crystal  space group  theory  m_e* [m_0]
monoclinic Na₂NpUTl₃Cl₁₂  C2/m  ML-r2SCAN+U+rVV10  20.2
monoclinic SrLiIn₂Cu₅S₇  Cm  ML-r²SCAN  0.214
C24H26N4O14Zn  P-1  ML-r2SCAN+rVV10  7.5
CaGa2Te4  Cccm  ML-r2SCAN+rVV10  0.241